Machine-learning estimates, not calculations

ML-predicted HSE06 gives vacancy-mediated germanium diffusion in CaF2 (Fm-3m) (fluorite-type, on Ca's site, paired with a vacancy of Ca, charge 0) a migration barrier of 1.99 eV.